Estimates, from a fitted model

Columns: ML-estimated electronic dielectric constant; ML-estimated θ_D [K]; ML-estimated static dielectric constant ε_s; ML-estimated bulk modulus B [GPa]; ML-estimated Young's modulus E [GPa]
Ge3As4 15.0, 276, 17.5, 46.7, 73
Fe12Ca2Ba2O22 4.64, 450, 15.4, 121, 128
V1.1925Ni3.5775O4 6.6, 450, 11.6, 167, 174
Cu3CdTi4S12 13.0, 329, 32.6, 94, 85
Ru4CeGe12 23.1, 363, 37.8, 130, 182
Al2FeSe3.6S0.4 5.8, 255, 9.4, 42.4, 56
Se0.77Te0.23 11.5, 158, 16.2, 17.4, 33.5
Ca2ZnAsP 8.4, 362, 15.5, 56, 92
In0.14B0.86N 4.12, 842, 8.5, 169, 271
HfMnF6 1.99, 315, 5.7, 59, 75
Ta2SbO5 6.8, 348, 44.8, 140, 161
CaLu3Br13Cl3 3.40, 135, 6.5, 16.3, 19.3
Pb1.83Mg0.21Nb1.79O6.39 5.7, 304, 82, 88, 101
Mn0.75Mg0.25O 4.19, 589, 15.9, 152, 177
H9C12N11 2.24, 176, 2.87, 6.3, 8.0
Ga2InAs3 11.4, 296, 13.7, 68, 94
SnCs5P3 6.2, 127, 11.2, 16.6, 18.8
Al0.1Ga0.9N 4.97, 638, 9.8, 200, 276
Li2Na4Sr2O5 2.96, 468, 11.7, 65, 94